Estimated by a model fitted to DFT

{"formula": "AgInO2 (01-12)/AcCl3 (10-10) junction", "xc": "surrogate r²SCAN+rVV10", "work of separation [J/m²]": 0.53}
{"formula": "Be (0001) deposited on tugarinovite-type MoO2 (100)", "xc": "surrogate r²SCAN+rVV10", "remark": "this method has passed no lab check, and failed one on pairs that react", "work of separation [J/m²]": 1.99}
{"formula": "HfW2 (110)/Y2MoO6 (010) junction", "xc": "surrogate r²SCAN+rVV10", "remark": "this method failed a lab check: work of separation", "work of separation [J/m²]": 3.15}
{"formula": "Pt(001) on TaN-ended TaN(0001) (ε-TaN structure)", "xc": "surrogate r²SCAN+rVV10", "remark": "this method has passed no lab check, and failed one on pairs that react", "work of separation [J/m²]": 2.69}
{"formula": "Ti5Se4 (110)/Cu3Sn (021) junction", "xc": "surrogate r²SCAN+rVV10", "work of separation [J/m²]": 1.15}
{"formula": "Rb2HgO2 (001)/TiO2 (112) [I41/amd] junction", "xc": "surrogate r²SCAN+rVV10", "work of separation [J/m²]": 0.29}
{"formula": "TiRu (100)/V2AlC (0001) junction", "xc": "surrogate r²SCAN+rVV10", "work of separation [J/m²]": 5.31}
{"formula": "Pd2Si (0001)/MgCu2 (111) junction", "xc": "surrogate r²SCAN+rVV10", "work of separation [J/m²]": 2.89}
{"formula": "B13C2 (0001)/CaPtF6 (01-12) junction", "xc": "surrogate r²SCAN+rVV10", "remark": "this method failed a lab check: work of separation", "work of separation [J/m²]": 1.48}
{"formula": "Nb3Pt (111)/NbSe2 (0001) junction", "xc": "surrogate r²SCAN+rVV10", "work of separation [J/m²]": 2.53}
{"formula": "NbSi2 (0001)/LiI (110) junction", "xc": "surrogate r²SCAN+rVV10", "remark": "this method failed a lab check: work of separation", "work of separation [J/m²]": 0.71}
{"formula": "Mo3B2 (201)/TaSe3 (001) junction", "xc": "surrogate r²SCAN+rVV10", "work of separation [J/m²]": 1.69}
{"formula": "R-3 SbI3(01-12) on C2/m As2Te3(001)", "xc": "surrogate r²SCAN+rVV10", "work of separation [J/m²]": 0.24}
{"formula": "TbHg (100)/LaRu2 (100) junction", "xc": "surrogate r²SCAN+rVV10", "work of separation [J/m²]": 3.44}
{"formula": "AuSn (10-11)/YbSi2 (11-20) junction", "xc": "surrogate r²SCAN+rVV10", "work of separation [J/m²]": 1.75}
{"formula": "Fdd2 Au2O3(110) on Fm-3m KBr(110)", "xc": "surrogate r²SCAN+rVV10", "work of separation [J/m²]": 0.96}
{"formula": "Zr2Si (001)/NaI (100) junction", "xc": "surrogate r²SCAN+rVV10", "remark": "this method failed a lab check: work of separation", "work of separation [J/m²]": 0.66}
{"formula": "Ru2Si (001)/Ba4Sb2O (001) junction", "xc": "surrogate r²SCAN+rVV10", "remark": "this method failed a lab check: work of separation", "work of separation [J/m²]": 1.6}
{"formula": "TaB2 (0001)/K2S (111) junction", "xc": "surrogate r²SCAN+rVV10", "remark": "this method failed a lab check: work of separation", "work of separation [J/m²]": 0.54}
{"formula": "LaGa2 (0001)/Os (0001) junction", "xc": "surrogate r²SCAN+rVV10", "work of separation [J/m²]": 3.7}
{"formula": "NbPd3 (001)/NaScO2 (0001) junction", "xc": "surrogate r²SCAN+rVV10", "remark": "this method failed a lab check: work of separation", "work of separation [J/m²]": 0.78}
{"formula": "Nb (110)/ScPd3 (100) junction", "xc": "surrogate r²SCAN+rVV10", "work of separation [J/m²]": 4.53}
{"formula": "Bi2Ir2O7 (111)/TiTc (111) junction", "xc": "surrogate r²SCAN+rVV10", "work of separation [J/m²]": 3.98}
{"formula": "Ni3Sn4 (001)/LaPt2 (100) junction", "xc": "surrogate r²SCAN+rVV10", "work of separation [J/m²]": 2.54}
{"formula": "Ni(111) on WSi2(001) (molybdenum disilicide structure)", "xc": "surrogate r²SCAN+rVV10", "remark": "this method has passed no lab check, and failed one on pairs that react", "work of separation [J/m²]": 4.62}
{"formula": "KCuO2 (110)/RbTmO2 (10-14) junction", "xc": "surrogate r²SCAN+rVV10", "work of separation [J/m²]": 0.56}
{"formula": "P-3m1 TiSe2(0001) on Im-3m Mo(111)", "xc": "surrogate r²SCAN+rVV10", "work of separation [J/m²]": 2.06}
{"formula": "P63/mmc MnAs(10-11) on I4/m Nb5Se4(110)", "xc": "surrogate r²SCAN+rVV10", "work of separation [J/m²]": 1.43}
{"formula": "Pnma MoGe2(100) on Pmmn Cu3Al(021)", "xc": "surrogate r²SCAN+rVV10", "work of separation [J/m²]": 2.84}
{"formula": "Pm-3m HoTl(110) on Fm-3m TiN(100)", "xc": "surrogate r²SCAN+rVV10", "work of separation [J/m²]": 1.67}
{"formula": "Ni3Sn4 (001)/ZnTe (100) junction", "xc": "surrogate r²SCAN+rVV10", "remark": "this method failed a lab check: work of separation", "work of separation [J/m²]": 0.93}
{"formula": "Ag(001) on SrF2(110) (fluorite structure)", "xc": "surrogate r²SCAN+rVV10", "remark": "this method failed a lab check: a work of adhesion's change between two substrates", "work of separation [J/m²]": 0.46}